Surrogate-model predictions (not calculations).

La4Ge10Bi6O35 (I-4) by ML-DFT (r2SCAN) -> electron effective mass 3.0 m_e
(La,Na)Ox-inserted amorphous SiO2/HfO2 at a cation dose of 10.9×10¹⁴ cm⁻² (50% La, 50% Na) by ML-DFT (r2SCAN) (remark: a learned potential made the glass; this method failed a lab check; the HfO2 is largely crystalline) -> threshold shift -1.200 V
triclinic Rb13Fe17O32 (P1, #1) by ML-r²SCAN+U -> predicted band gap 2.08 eV
tetragonal CuAl2VN4 (I-42m, #121), migration of the copper vacancy, ion charge: 3, path: the easiest by ML-HSE06 on a learned potential's paths -> migration barrier 1.58 eV